Estimates for ideal, clean interfaces

{"compound": "monoclinic GdNbO4(010) with a cubic Ta(110) overlayer", "method": "surrogate r²SCAN+rVV10", "remark": "this method failed a lab check: work of separation", "work of separation W_sep [J m⁻²]": 1.9}
{"compound": "P4/mmm TiAl(001) on Fm-3m HoS(100)", "method": "surrogate r²SCAN+rVV10", "work of separation W_sep [J m⁻²]": 2.5}
{"compound": "orthorhombic SrCaSn(100) with a cubic Ni3Ge(100) overlayer", "method": "surrogate r²SCAN+rVV10", "remark": "this method failed a lab check: work of separation", "work of separation W_sep [J m⁻²]": 1.9}
{"compound": "cubic Ba3SnO(100) with a hexagonal Tl(10-10) overlayer", "method": "surrogate r²SCAN+rVV10", "work of separation W_sep [J m⁻²]": 1.1}
{"compound": "hexagonal MnBi(10-10) with a tetragonal RuO2(100) overlayer", "method": "surrogate r²SCAN+rVV10", "work of separation W_sep [J m⁻²]": 2.1}
{"compound": "NiAl(110) on MoB2(01−12) (rhombohedral MoB2 structure)", "method": "surrogate r²SCAN+rVV10", "remark": "this method has passed no lab check, and failed one on pairs that react", "work of separation W_sep [J m⁻²]": 3}
{"compound": "tetragonal LaOF(101) with a hexagonal Ru(0001) overlayer", "method": "surrogate r²SCAN+rVV10", "remark": "this method failed a lab check: work of separation", "work of separation W_sep [J m⁻²]": 1.2}
{"compound": "Cu3Au(111)/Y-terminated YB2(11−21) interface", "method": "surrogate r²SCAN+rVV10", "remark": "this method has passed no lab check, and failed one on pairs that react", "work of separation W_sep [J m⁻²]": 2.3}
{"compound": "Y(0001)/Ta2Si(101) interface", "method": "surrogate r²SCAN+rVV10", "remark": "this method has passed no lab check, and failed one on pairs that react", "work of separation W_sep [J m⁻²]": 3.3}
{"compound": "cubic Pd(111) with a cubic V3Ge(100) overlayer", "method": "surrogate r²SCAN+rVV10", "work of separation W_sep [J m⁻²]": 4.5}
{"compound": "cubic Ca(110) with a cubic Al(111) overlayer", "method": "surrogate r²SCAN+rVV10", "work of separation W_sep [J m⁻²]": 1.4}
{"compound": "Pm-3m BaSnO3(100) on Cmce LaOS(201)", "method": "surrogate r²SCAN+rVV10", "work of separation W_sep [J m⁻²]": 1.7}
{"compound": "cubic La2Hf2O7(110) with a cubic Au(111) overlayer", "method": "surrogate r²SCAN+rVV10", "remark": "this method failed a lab check: work of separation", "work of separation W_sep [J m⁻²]": 0.7}
{"compound": "monoclinic BiO2(111) with an orthorhombic Pt3Ge2(100) overlayer", "method": "surrogate r²SCAN+rVV10", "remark": "this method failed a lab check: work of separation", "work of separation W_sep [J m⁻²]": 2.4}
{"compound": "R-3c Ni3C(11-23) on Pmmn TaNi3(010)", "method": "surrogate r²SCAN+rVV10", "work of separation W_sep [J m⁻²]": 4.5}
{"compound": "cubic KZnF3(100) with a cubic RbF(100) overlayer", "method": "surrogate r²SCAN+rVV10", "work of separation W_sep [J m⁻²]": 1.4}
{"compound": "cubic PbTiO3(110) with a tetragonal InGaP2(112) [zincblende (110)] overlayer", "method": "surrogate r²SCAN+rVV10", "work of separation W_sep [J m⁻²]": 1.4}
{"compound": "tetragonal TiAl(110) with a tetragonal Zr3Ge(100) overlayer", "method": "surrogate r²SCAN+rVV10", "work of separation W_sep [J m⁻²]": 3.1}
{"compound": "Ir(001) on ZrN(001) (rock salt structure)", "method": "surrogate r²SCAN+rVV10", "remark": "this method has passed no lab check, and failed one on pairs that react", "work of separation W_sep [J m⁻²]": 4.1}
{"compound": "trigonal SrZn2As2(10-11) with a trigonal La2O2Se(01-11) overlayer", "method": "surrogate r²SCAN+rVV10", "work of separation W_sep [J m⁻²]": 1.1}
{"compound": "cubic Pt(100) with a cubic InTe(100) overlayer", "method": "surrogate r²SCAN+rVV10", "work of separation W_sep [J m⁻²]": 2.4}
{"compound": "rhombohedral MgCN2(01-12) with a rhombohedral AgScO2(01-12) overlayer", "method": "surrogate r²SCAN+rVV10", "work of separation W_sep [J m⁻²]": 1}
{"compound": "K(110)/CoSi2(111) interface", "method": "surrogate r²SCAN+rVV10", "remark": "this method has passed no lab check, and failed one on pairs that react", "work of separation W_sep [J m⁻²]": 1.3}
{"compound": "cubic BeSe(111)A with a hexagonal MoTe2(0001) overlayer", "method": "surrogate r²SCAN+rVV10", "work of separation W_sep [J m⁻²]": 0.4}
{"compound": "cubic LuRh2(111) with a rhombohedral PdCoO2(01-12) overlayer", "method": "surrogate r²SCAN+rVV10", "work of separation W_sep [J m⁻²]": 3.3}
{"compound": "P63/mmc BN(0001) on Fm-3m Rb2TeCl6(111)", "method": "surrogate r²SCAN+rVV10", "work of separation W_sep [J m⁻²]": 0.3}
{"compound": "cubic PdSb2(110) with a tetragonal Sn(100) overlayer", "method": "surrogate r²SCAN+rVV10", "work of separation W_sep [J m⁻²]": 1.5}
{"compound": "SiO2(001) [P41212] with a cubic BeS(100) overlayer", "method": "surrogate r²SCAN+rVV10", "work of separation W_sep [J m⁻²]": 2.9}
{"compound": "tetragonal LaOF(001) with a cubic Ac(110) overlayer", "method": "surrogate r²SCAN+rVV10", "remark": "this method failed a lab check: work of separation", "work of separation W_sep [J m⁻²]": 0.9}
{"compound": "Ce(001)/tetragonal zirconia-structured ZrO2(101) interface", "method": "surrogate r²SCAN+rVV10", "remark": "this method failed a lab check: a work of adhesion's change between two substrates", "work of separation W_sep [J m⁻²]": 1.9}
{"compound": "cubic LaMg3(100) with a rhombohedral LiPb(10-11) overlayer", "method": "surrogate r²SCAN+rVV10", "work of separation W_sep [J m⁻²]": 1.6}
{"compound": "Pm-3m CuAu3(111) on I41/amd SrCu2O2(100)", "method": "surrogate r²SCAN+rVV10", "remark": "this method failed a lab check: work of separation", "work of separation W_sep [J m⁻²]": 1.3}